# Machine-learning estimates (not calculations)

## amorphous (Ga$_{2}$O$_{3}$)$_{0.6}$(HfO$_{2}$)$_{0.4}$
ML-DFT (r2SCAN) results
remark: a learned potential made the glass
static relative permittivity ε$_{r}$: 13.1

## amorphous Hf71Ta20La9 oxide
ML-DFT (r2SCAN) results
remark: a learned potential made the glass
static relative permittivity ε$_{r}$: 19.8

## amorphous Si53B47 oxynitride with 27% N
ML-DFT (r2SCAN) results
remark: a learned potential made the glass
static relative permittivity ε$_{r}$: 4.35

## amorphous (ZnO)$_{0.59}$(PbO)$_{0.27}$(SnO$_{2}$)$_{0.14}$
ML-DFT (r2SCAN) results
remark: a learned potential made the glass
static relative permittivity ε$_{r}$: 16.3